Estimated by a model fitted to DFT

Q: What does ML-estimated r2SCAN+rVV10 give for trinickel phosphide (101) [I-4]/gold(111) [Fm-3m]?
A: The work of separation is 2.44 J m⁻².

Q: What does ML-estimated r2SCAN+rVV10 give for Pm-3m CuAu3(111) on P-3m1 BaMg2Sb2(0001) (remark: this method failed a lab check: work of separation)?
A: The work of separation is 1.33 J m⁻².

Task: estimate the ML-estimated r2SCAN+rVV10 result for indium bismuthide (102) [P4/nmm]/V6Si5(010) [Ibam].
Answer: work of separation 1.57 J m⁻²

Task: estimate the ML-estimated r2SCAN+rVV10 result for tantalum phosphide (103) [I41md]/cadmium selenide (10-10) [P63mc] (remark: this method failed a lab check: work of separation).
Answer: work of separation 0.66 J m⁻²

Q: What does ML-estimated r2SCAN+rVV10 give for silicon disulfide (100) [Ibam]/nickel fluoride (101) [P42/mnm]?
A: The work of separation is 0.26 J m⁻².

Q: What does ML-estimated r2SCAN+rVV10 give for Imm2 Cu2SnTe3(010) on F-43m BeSe(110) (remark: this method failed a lab check: work of separation)?
A: The work of separation is 0.21 J m⁻².

Task: estimate the ML-estimated r2SCAN+rVV10 result for tin dioxide (100) [P42/mnm]/KHoS2(10-11) [R-3m].
Answer: work of separation 0.5 J m⁻²

Q: What does ML-estimated r2SCAN+rVV10 give for niobium gallium carbide (0001) [P63/mmc]/SmSF(001) [P4/nmm] (remark: this method failed a lab check: work of separation)?
A: The work of separation is 2.68 J m⁻².

Q: What does ML-estimated r2SCAN+rVV10 give for Zr2Ni(110) [I4/mcm]/carbon(0001) [P63/mmc]?
A: The work of separation is 1.45 J m⁻².

Task: estimate the ML-estimated r2SCAN+rVV10 result for FeCo(110) [Pm-3m]/V3Ge(100) [Pm-3n].
Answer: work of separation 4.29 J m⁻²

Q: What does ML-estimated r2SCAN+rVV10 give for I41md NbAs(101) on I4/mmm Ba2ZnN2(101) (remark: this method failed a lab check: work of separation)?
A: The work of separation is 0.86 J m⁻².

Task: estimate the ML-estimated r2SCAN+rVV10 result for Ta3B2(111) [P4/mbm]/boron suboxide (10-11) [R-3m] (remark: this method failed a lab check: work of separation).
Answer: work of separation 4.04 J m⁻²